Approximate values: calculated results with some random noise added.

The (2+/3+) thermodynamic transition level below the conduction band edge that approximate HSE06 assigns to the N$_{O}$-N$_{O}$ associate in θ-Al$_{2}$O$_{3}$ is 5.87 eV.
Q: What is the approximate HSE06 (+/2+) thermodynamic transition level below the conduction band edge for the Mg$_{Si}$-Cl$_{C}$ associate in 4H-SiC (remark: at or just beyond a band edge in HSE06)? A: 3.07 eV.
Note on the Hf$_{Ga}$-Be$_{Ga}$ associate in beta-Ga$_{2}$O$_{3}$ (C2/m): donor ionization energy (0/+) with approximate HSE06 is 3.4 eV.
Based on approximate HSE06, the (3-/-) thermodynamic transition level below the conduction band edge for the v$_{Hf}$-Ta$_{Hf}$ associate in ordered Hf$_{0.5}$Zr$_{0.5}$O$_{2}$ (Pc, ordered alloy structure) is estimated at 3.63 eV.
Applied to the N$_{O}$-Al$_{Zr}$ associate in monoclinic ZrO$_{2}$ (remark: the host may rearrange around Al_Zr–N_O(0)), approximate HSE06 gives the (2-/0) thermodynamic transition level below the conduction band edge as 2.17 eV.
The short answer is that the approximate HSE06 (+/2+) thermodynamic transition level below the conduction band edge for Ta on Zr's site next to a vacancy of O in monoclinic ZrO2 (P21/c) is 1.32 eV.
For Ca on Al's site next to Hf on Al's site in alpha-Al2O3 (R-3c), the approximate HSE06 (-/0) thermodynamic transition level below the conduction band edge is 1.2 eV.
Modelling the B$_{Si}$-B$_{Si}$ associate in sinoite (Si$_{2}$N$_{2}$O) (remark: the host may rearrange around B_Si–B_Si(+1); the host may rearrange around B_Si–B_Si(0)) with approximate HSE06, one finds that the donor ionization energy (0/+) is 5.3 eV.
The entry for Y on Ge's site next to interstitial H in α-quartz GeO2 (P3121) (remark: the host may rearrange around Y_Ge–H_i(-2); at or just beyond a band edge in HSE06) records the approximate PBE0 (2-/0) thermodynamic transition level below the conduction band edge as 0.35 eV.
[approximate HSE06] The (-/0) thermodynamic transition level below the conduction band edge for the v$_{In}$-O$_{P}$ associate in zinc-blende InP (F-43m) (remark: O_P–v_In can rearrange into a lower defect) is 0.88 eV.
The table lists the approximate HSE06 donor ionization energy (0/+) for Ga on Zr's site next to La on Zr's site in monoclinic ZrO2 (P21/c) (remark: the host may rearrange around Ga_Zr–La_Zr(+1); a lower state of Ga_Zr–La_Zr(+1) may be missing; the host may rearrange around Ga_Zr–La_Zr(0)) as 4.75 eV.
[approximate HSE06] The (2-/0) thermodynamic transition level below the conduction band edge for the H$_{i}$-O$_{F}$ associate in fluorite CaF$_{2}$ is 1.53 eV.
Method: approximate HSE06; property: (+/2+) thermodynamic transition level below the conduction band edge; structure: the v$_{F}$-O$_{F}$ associate in fluorite CaF$_{2}$ (remark: the host may rearrange around O_F–v_F(+2)); value: about 7.78 eV.
Going by approximate HSE06, the (2+/3+) thermodynamic transition level below the conduction band edge for the In$_{Ga}$-C$_{O}$ associate in beta-Ga$_{2}$O$_{3}$ (remark: the host may rearrange around C_O–In_Ga(+2)) should be about 1.72 eV.
Question: For the Sn$_{C}$-Be$_{C}$ associate in C (Fd-3m), what is the donor ionization energy (0/+) in approximate HSE06? Answer: about 4.4 eV.
Next is Al on Si's site next to interstitial Li in α-quartz SiO2 (P3221), where approximate HSE06 puts the donor ionization energy (0/+) at 7.68 eV.
Approximate HSE06 puts the donor ionization energy (0/+) for Ge vacancy in diamond-cubic Ge (Fd-3m) (remark: at or just beyond a band edge in HSE06) at about 0.4 eV.
At the approximate HSE06 level, the (2-/-) thermodynamic transition level below the conduction band edge for the Ga$_{Si}$-Ga$_{Si}$ associate in α-quartz SiO$_{2}$ is about 4.8 eV.
